Predictions of a model fitted to DFT (not calculations)

At the ML-r²SCAN+rVV10 level, I4/mcm CuAl2(101) on F-43m AlSb(100), fit 2 (remark: this method failed a lab check) shows a separation work of 1.39 J/m^2. According to ML-r²SCAN+rVV10, monoclinic Nb2O5(111) on top of tetragonal SmSF(001) (remark: this method failed a lab check) has a separation work of 0.82 J/m^2. According to ML-r²SCAN+rVV10, TiSi2(010) [Cmcm] on top of tetragonal CuGaTe2(110) (remark: this method failed a lab check) has a separation work of 1.55 J/m^2. According to ML-r²SCAN+rVV10, fcc Al(100) on top of rhombohedral KLuS2(0001) (remark: this method failed a lab check) has a separation work of 0.30 J/m^2. According to ML-r²SCAN+rVV10, I-4 Zr3Te(110) on P-43m Cu3VSe4(110) (remark: this method failed a lab check) has a separation work of 2.63 J/m^2. At the ML-r²SCAN+rVV10 level, orthorhombic LaYO3(001) on top of tetragonal BaZrN2(001) (remark: this method failed a lab check) shows a separation work of 0.88 J/m^2. At the ML-r²SCAN+rVV10 level, hexagonal YGa2(0001) on top of C15 YRh2(111) (remark: this method failed a lab check) shows a separation work of 3.91 J/m^2. According to ML-r²SCAN+rVV10, P63/mmc C(0001) on Pbam Ru5Si3(110) (remark: this method failed a lab check) has a separation work of 0.68 J/m^2. According to ML-r²SCAN+rVV10, zinc-blende BeTe(110) on top of chalcopyrite AgGaTe2(110) (remark: this method failed a lab check) has a separation work of 0.66 J/m^2. At the ML-r²SCAN+rVV10 level, fcc Au(111) on top of α-Cr2O3(01-12) (remark: this method failed a lab check) shows a separation work of 1.11 J/m^2. According to ML-r²SCAN+rVV10, cubic SrF2(111) on top of trigonal SnSe2(0001) (remark: this method failed a lab check) has a separation work of 0.27 J/m^2. At the ML-r²SCAN+rVV10 level, tetragonal Nb5Si3(100) on top of tetragonal BiOI(001) (remark: this method failed a lab check) shows a separation work of 0.92 J/m^2.